| Formula | Symmetry | Case | Theory | Remark | Result |
|---|---|---|---|---|---|
| Zr4Co3Ru | I4/mmm, tetragonal | - | ML-r2SCAN meta-GGA | - | modulus of rigidity 72 GPa |
| LaCaAg4Sn2 | R-3m | - | ML-r2SCAN meta-GGA | - | ωp 3.74 eV |
| BaMn6Ru2O16 | C2/m | - | ML-r²SCAN+U | - | electron band mass 4.4 m_e |
| Ru(0001) on NaTaO3(120) | - | - | ML-r²SCAN+rVV10 | this method failed a lab check | work of separation (WoS) 1.16 J m⁻² |
| Zn4Si8O17(BO3)2 | P1, triclinic | - | ML-r2SCAN meta-GGA | - | high-frequency dielectric constant ε∞ 2.38 |
| SmTi2Al2 | I4/mmm, tetragonal | (112) facet | an ML model of the study of adsorption in HSE06 (starting from r²SCAN+rVV10's structures) | - | H2O adsorption energy (HSE06) -1.03 eV |
| MnZn12GaCuPt | P2/m, monoclinic | - | ML-r2SCAN meta-GGA | - | modulus of rigidity 40.2 GPa |
| Zr6In3Fe6Hg3Pt2 | R3, rhombohedral | - | ML-r2SCAN meta-GGA | - | ωp 1.98 eV |
| dicopper sulfate (Cu2SO4) | P2/c, monoclinic | - | ML-r²SCAN+rVV10 | without LO-TO splitting | highest-frequency Γ mode without LO–TO splitting 1170 cm-1 |
| LaInTe3 | P2_1/c, monoclinic | - | ML-r²SCAN+rVV10 | - | bulk modulus 35.5 GPa |
| BaPd2Ga3 | P63/mcm | - | ML-r2SCAN meta-GGA | - | modulus of rigidity 32.4 GPa |
| K4Ag2Sb2S7 | P2_13, cubic | - | ML-r2SCAN meta-GGA | - | estimated bandgap 2.39 eV |
| B2Hf4CN | P-3m1, trigonal | - | ML-r2SCAN meta-GGA | - | estimated bandgap 0.00 eV |
| crystalline Cu3ZrN4/a-HfO2 | - | - | ML-r2SCAN meta-GGA | a learned potential made the glass; this method failed a lab check | effective work function 4.12 eV |
| amorphous 87SnO2-8.5Ga2O3-4.5In2O3 (mol%) | - | - | ML-r2SCAN meta-GGA | a learned potential made the glass | static dielectric constant ε0 14.4 |
| W in contact with Ge(111) | - | - | ML-r2SCAN meta-GGA | - | interfacial energy 1.81 J m⁻² |
| H13C9N2 | P2_1/c, monoclinic | - | ML-r²SCAN+rVV10 | - | estimated bandgap 2.59 eV |
| AgNdBe2F8 | P6_1, hexagonal | (11-20) facet | ML-r2SCAN meta-GGA | 4f levels left out | ionisation energy 7.04 eV |
| Ba2VN3 | Cmce, orthorhombic | O substituting for N | ML-r²SCAN with HSE06 band edges | further charges may be stable | (+/0) CTL above the VBM 2.28 eV |
| Cs2HgSnSe4 | Fddd, orthorhombic | temperature: 300 | ML-r²SCAN+rVV10 | - | direction-averaged phonon thermal conductivity of the isotopically pure crystal at room temperature from the Boltzmann transport equation with r2SCAN 0.296 W/m-K |
| P213 CoSi(110) on P-4m2 InGaP2(112) [zincblende (110)], fit 2 | - | - | ML-r²SCAN+rVV10 with HSE06 band edges | this method failed a lab check | barrier height ΦBn 0.81 eV |
| La5Fe2O10Br | C2/m, monoclinic | - | ML-r2SCAN meta-GGA | - | hole mass 7.3 m_e |
| La4Co2IrI2Br | I4/mmm, tetragonal | (001) facet | ML-r2SCAN meta-GGA | - | WF 3.74 eV |
| Nb(110) on Mo-ended Mo3Si(001) | - | - | ML-r²SCAN+rVV10 | this method failed a lab check | work of separation (WoS) 4.37 J m⁻² |